formula & space group & case & functional & result \\
\hline
ScAgSn & P-62m & (11-21) surface & ML-BEEF-vdW, on RPBE's structures & adsorption energy of O by BEEF-vdW -2.40 eV \\
Al2Rh & P6_3/mmc & (11-20) facet & an ML model of the study of adsorption in HSE06 (starting from r2SCAN+rVV10's structures) & adsorption energy of CO by HSE06 -1.30 eV \\
Ti8C2N3 & C2/m & (20-1) facet & ML-r2SCAN & adsorption energy of H by r2SCAN -1.24 eV \\
Cu4AuAl & C2/m & (100) surface & an ML model of the study of adsorption in HSE06 (starting from r2SCAN's structures) & adsorption energy of H by HSE06 -0.15 eV \\